an ML model of a dielectric-dependent hybrid + spin-orbit coupling predicts that the junction between β-Al0.75In0.5Ga0.75O3 and β-(Al0.25Ga0.75)2O3 grown on β-Al1.25In0.25Ga0.5O3(001) (remark: this method failed a lab check) has a valence band discontinuity ΔEv (positive if higher in β-Al0.75In0.5Ga0.75O3) of 0.15 eV.

an ML model of a dielectric-dependent hybrid + spin-orbit coupling gives the junction between PbZr0.75Sn0.25O3 and KTa0.5Sb0.5O3 grown on BaSnO3(001) (remark: this method failed a lab check) a valence band discontinuity ΔEv (positive if higher in PbZr0.75Sn0.25O3) of 0.92 eV.

an ML model of a dielectric-dependent hybrid + spin-orbit coupling predicts that the junction between PbSnO3 and KTaO3 grown on Ba0.5Sr0.5ZrO3(001) (remark: this method failed a lab check) has a valence band discontinuity ΔEv (positive if higher in PbSnO3) of 0.32 eV.

an ML model of a dielectric-dependent hybrid + spin-orbit coupling predicts that the junction between PbTiO3 and Sr0.5Pb0.5ZrO3 grown on SrTiO3(001) (remark: this method failed a lab check) has a valence band discontinuity ΔEv (positive if higher in PbTiO3) of 0.09 eV.

an ML model of a dielectric-dependent hybrid + spin-orbit coupling gives the junction between β-Al0.25In0.25Ga1.5O3 and β-(Al0.625Ga0.375)2O3 grown on β-Al1.5Ga0.5O3(010) (remark: this method failed a lab check) a valence band discontinuity ΔEv (positive if higher in β-Al0.25In0.25Ga1.5O3) of 0.16 eV.

an ML model of a dielectric-dependent hybrid + spin-orbit coupling gives the junction between Sr0.5Pb0.5ZrO3 and PbZrO3 grown on KTaO3(001) (remark: this method failed a lab check) a valence band discontinuity ΔEv (positive if higher in Sr0.5Pb0.5ZrO3) of 0.18 eV.

an ML model of a dielectric-dependent hybrid + spin-orbit coupling predicts that the junction between K0.5Ag0.5NbO3 and KNbO3 grown on KNbO3(001) (remark: this method failed a lab check) has a valence band discontinuity ΔEv (positive if higher in K0.5Ag0.5NbO3) of 0.26 eV.

an ML model of a dielectric-dependent hybrid + spin-orbit coupling predicts that the junction between β-(Al0.25Ga0.75)2O3 and β-AlIn0.5Ga0.5O3 grown on β-Al1.25Ga0.75O3(−201) (remark: this method failed a lab check) has a valence band discontinuity ΔEv (positive if higher in β-Al0.5Ga1.5O3) of -0.35 eV.

an ML model of a dielectric-dependent hybrid + spin-orbit coupling predicts that AgTaO3/Sr0.5Pb0.5Sn0.5Ti0.5O3 on AgNbO3(001) (remark: this method failed a lab check) has a valence band discontinuity ΔEv (positive if higher in AgTaO3) of -0.27 eV.

an ML model of a dielectric-dependent hybrid + spin-orbit coupling predicts that the junction between Ba0.5Sr0.5Zr0.5Hf0.5O3 and PbSnO3 grown on YInO3(001) (remark: this method failed a lab check) has a valence band discontinuity ΔEv (positive if higher in Ba0.5Sr0.5Zr0.5Hf0.5O3) of -0.95 eV.

an ML model of a dielectric-dependent hybrid + spin-orbit coupling predicts that the junction between β-Al1.5In0.25Ga0.25O3 and β-AlIn0.5Ga0.5O3 grown on β-Al1.5Ga0.5O3(−201) (remark: this method failed a lab check) has a valence band discontinuity ΔEv (positive if higher in β-Al1.5In0.25Ga0.25O3) of -0.44 eV.

an ML model of a dielectric-dependent hybrid + spin-orbit coupling predicts that the junction between β-Al0.25In0.25Ga1.5O3 and β-(Al0.75Ga0.25)2O3 grown on β-Ga2O3(010) (remark: this method failed a lab check) has a valence band discontinuity ΔEv (positive if higher in β-Al0.25In0.25Ga1.5O3) of 0.14 eV.